Predictions of a model fitted to DFT for real and hypothetical materials:

The (100) surface of SrTa9Cu2Ni6 (I4/mmm) was studied in ML-r2SCAN, where its surface energy equals 2.02 J/m2.
Cs₂ZnTe₂ (Ibam) was studied in ML-r²SCAN and PBEsol+U, where its static dielectric constant equals 8.9.
Within ML-r2SCAN, Pd as a dilute alloying solute in Ru (Im3̄m) is found to have a heat of solution from its element of 0.62 eV.
Within ML-r²SCAN+rVV10 with HSE06 band edges, rhombohedral zinc metatitanate (0001) covered by cubic sodium chloride (100) is found to have a valence offset (film less substrate) of -0.55 eV.
La₂TaON₃ (Immm) was studied in ML-HSE06, where its predicted band gap equals 1.02 eV.
the Au₂Ga/diamond(111) metal-semiconductor junction was studied in ML-r2SCAN, where its interface energy equals 3.34 J/m².
Within ML-r2SCAN, amorphous Sn/Ga-doped ZnO (5 cation % Sn and 4 cation % Ga) (remark: a learned potential made the glass) is found to have a static dielectric constant of 12.5.
CaHf₂V₄CrCo₄ (Pmm2) was studied in ML-r2SCAN, where its bulk modulus equals 119 GPa.
Neutral V_H in RbH₂I₃O₉ (P1) (H-rich) was studied in ML-r2SCAN, where its formation energy equals 2.93 eV.
LaZrVCO₈ (Pnma) was studied in ML-HSE06, where its electronic permittivity equals 3.71.
Within ML-r²SCAN+rVV10, a-P₁₇Al₁₅La₇.₅O₂₈.₄N₃₂ (remark: a learned potential made the glass) is found to have a density of 3.89 g/cm³.
The (100) surface of Tl2ThSe3 (C2/m) (from the bulk band edges) was studied in ML-HSE06, where its ionization energy equals 4.62 eV.
S migration by the interstitial mechanism in NbTl3SbRhS7 (I-43m) (path: the easiest) was studied in ML-r²SCAN+rVV10 on a learned potential's paths, where its migration barrier equals 0.68 eV.
Within ML-r2SCAN, Cs₃V₅Se₁₄ (P31m) is found to have a bulk modulus of 17.1 GPa.
Within ML-r²SCAN with HSE06 band edges, the strontium monogermanide/gallium antimonide (110) metal-semiconductor junction (remark: this method failed a lab check) is found to have an electron barrier of 0.26 eV.
Within ML-r2SCAN, ThGeCu₄ (P4/mmm) is found to have a predicted band gap of 0.00 eV.
Within ML-r²SCAN+rVV10, a-Zr₁₉.₄Mg₁₆.₈Si₆.₉O₃₁.₉N₂₅ (remark: a learned potential made the glass) is found to have a density of 4.30 g/cm³.
sodium(110)/tantalum hemicarbide (011̄1) was studied in ML-r²SCAN+rVV10 (remark: this method failed a lab check), where its work of separation equals 1.19 J/m².
(Gd,In)Ox-inserted amorphous SiO₂/HfO₂ (inserted cations: 50% Gd, 50% In) was studied in ML-r2SCAN (remark: a learned potential made the glass; this method failed a lab check; the HfO2 is largely crystalline), where its threshold shift equals -0.289 V.
Rb₂KInSb₂ (Ibam) was studied in ML-r²SCANh, where its predicted band gap equals 1.48 eV.
Within ML-PBEsol, the (10-11) surface of Ir3B4 (P63/mmc) is found to have a work function of 5.19 eV.
Ti₂Ag₃C (P3̄m1) was studied in ML-PBEsol, where its shear modulus equals 53 GPa.
PbSb₂Te₄ (R3̄m) was studied in ML-HSEsol, where its static dielectric constant equals 163.
GaCo₄Si₄Rh (P4₂/mnm) was studied in ML-r2SCAN, where its shear modulus equals 97 GPa.